# Output of a DFT surrogate for real and hypothetical materials (not first-principles results)

Calculations on amorphous Ge0.8Ca0.2O1.8 on 4H-SiC with ML-r²SCAN with hybrid band edges (remark: a learned potential made the glass; this method failed a lab check) yield a conduction band step from the semiconductor to the insulator of 0.03 eV.
Calculations on GaN with an amorphous Si0.8Pr0.2O1.38N0.35 overlayer with ML-r²SCAN with hybrid band edges (remark: a learned potential made the glass; this method failed a lab check; 4f levels left out) yield a conduction band step from the semiconductor to the insulator of 3.01 eV.
With ML-r²SCAN with hybrid band edges, we obtain for 4H-SiC with an amorphous Pr0.7Ga0.3O1.5 overlayer (remark: a learned potential made the glass; this method failed a lab check; 4f levels left out) a conduction band step from the semiconductor to the insulator of -0.02 eV.
Calculations on InP with an amorphous Be0.9Ga0.1O1.05 overlayer with ML-r²SCAN with hybrid band edges (remark: a learned potential made the glass; this method failed a lab check) yield a conduction band step from the semiconductor to the insulator of 3.28 eV.
Calculations on amorphous Ga0.6Ta0.4O1.9 on 4H-SiC with ML-r²SCAN with hybrid band edges (remark: a learned potential made the glass; this method failed a lab check) yield a conduction band step from the semiconductor to the insulator of 0.30 eV.
Calculations on Si with an amorphous Ga0.7Y0.3O1.5 overlayer with ML-r²SCAN with hybrid band edges (remark: a learned potential made the glass; this method failed a lab check) yield a conduction band step from the semiconductor to the insulator of 0.18 eV.
With ML-r²SCAN with hybrid band edges, we obtain for 3C-SiC with an amorphous Ti0.8La0.2O1.9 overlayer (remark: a learned potential made the glass; this method failed a lab check) a conduction band step from the semiconductor to the insulator of 1.16 eV.
With ML-r²SCAN with hybrid band edges, we obtain for WS2 monolayer with an amorphous Hf2P2O9 overlayer (remark: a learned potential made the glass; this method failed a lab check) a conduction band step from the semiconductor to the insulator of 2.22 eV.
With ML-r²SCAN with hybrid band edges, we obtain for WSe2 monolayer with an amorphous Hf0.7Al0.3O1.85 overlayer (remark: a learned potential made the glass; this method failed a lab check) a conduction band step from the semiconductor to the insulator of 1.57 eV.
Calculations on amorphous Ta0.6Pr0.4O2.1 on monolayer MoTe2 with ML-r²SCAN with hybrid band edges (remark: a learned potential made the glass; this method failed a lab check; 4f levels left out) yield a conduction band step from the semiconductor to the insulator of 1.65 eV.
Calculations on GaN with an amorphous Al0.9Tb0.1N overlayer with ML-r²SCAN with hybrid band edges (remark: a learned potential made the glass; this method failed a lab check; 4f levels left out) yield a conduction band step from the semiconductor to the insulator of 0.90 eV.
With ML-r²SCAN with hybrid band edges, we obtain for MoS2 monolayer with an amorphous Zr0.9Be0.1O1.9 overlayer (remark: a learned potential made the glass; this method failed a lab check) a conduction band step from the semiconductor to the insulator of 1.93 eV.